Machine-learning estimates, not calculations

| compound | symmetry | system | functional | remark | result |
|---|---|---|---|---|---|
| monoclinic HfO₂ | #14 | pair made of a hafnium vacancy and an aluminum dopant on a hafnium site | ML-HSE06 hybrid DFT | - | association energy (Al_Hf′ + V_Hf′′′′ ⇌ (Al_Hf-V_Hf)′′′′′, energy released on pairing) -0.01 eV |
| α-Al2O3 | R-3c | Be on Al's site next to Mo on Al's site | surrogate HSE06 hybrid DFT | - | association energy (Be_Al′ + Mo_Al• ⇌ (Be_Al-Mo_Al)×, energy released on pairing) 0.72 eV |
| α-quartz SiO2 | P3221 | interstitial H next to interstitial K | estimated HSE06 hybrid DFT | - | association energy (Hᵢ′ + Kᵢ• ⇌ (Hᵢ-Kᵢ)×, energy released on pairing) 1.84 eV |
| ZrO₂ | #14 | diffusion of interstitial cobalt, monoclinic, 2+ charge state | ML-predicted HSE06 hybrid DFT | - | migration barrier 3.1 eV |
| 4H-SiC | - | pair made of oxygen in an interstitial position and a magnesium dopant on a carbon site | ML-estimated HSE06 hybrid DFT | - | association energy (Mg_C• + Oᵢ× ⇌ (Mg_C-Oᵢ)•, energy released on pairing) 2.22 eV |
| tetragonal GeO₂ | - | pair made of a phosphorus dopant on an oxygen site and a chlorine dopant on an oxygen site | estimated HSE06 hybrid DFT | - | association energy (Cl_O• + P_O••• ⇌ (Cl_O-P_O)••••, energy released on pairing) -0.38 eV |
| GaN | - | pair made of a molybdenum dopant on a gallium site and a chlorine dopant on a nitrogen site | ML-predicted HSE06 hybrid DFT | shallow levels aren't counted | (+2/+1) level relative to the valence band maximum 2.82 eV |
| AlN | - | pair made of an yttrium dopant on an aluminum site and a rhenium dopant on an aluminum site | ML-predicted HSE06 hybrid DFT | - | association energy (Re_Al′ + Y_Al× + e⁻ ⇌ (Re_Al-Y_Al)′′, energy released on pairing) 0.34 eV |